Rough figures, taken from calculations and perturbed at random

Compound & Symmetry & System & Theory & Remark & Result \\
\hline
4H-SiC & P63mc & F on C's site next to a vacancy of Si & approximate HSE06 & - & (+/0) CTL above the VBM 1.78 eV \\
ferroelectric orthorhombic hafnium oxide & - & strontium-titanium pair ($\mathrm{Sr_{Hf}}$–$\mathrm{Ti_{Hf}}$) & approximate HSE06 & the host may rearrange around Sr_Hf–Ti_Hf(+2); the host may rearrange around Sr_Hf(+2) & pair binding energy for $\mathrm{Sr_{Hf}}^{2+}$ + $\mathrm{Ti_{Hf}}^{0}$ ⇌ ($\mathrm{Sr_{Hf}}$-$\mathrm{Ti_{Hf}}$)$^{2+}$ (energy cost of separating the pair) 0.64 eV \\